Estimates, from a fitted model

Columns: ML-estimated total thermal conductivity [W/(m K)]; ML-estimated volume per atom [Å³]
Ge1 Pb1 S2 is 0.84, 23.4
ZnSb<sub>2</sub>Te<sub>0.04</sub>Mo<sub>0.96</sub>O<sub>7</sub> is 1.40, 15.04
Cu3NbS3.87Se0.13 is 3.67, 20.4
F8 La1 Na2 Y1 is 3.27, 13.36
Bi2 O7 Si2 is 2.25, 13.88
Bi2 Cl3 I6 Rb3 is 0.236, 40.8
Gd1 K1 O8 S2 is 2.64, 13.14
Se7 Sr3 Zr2 is 0.86, 27.5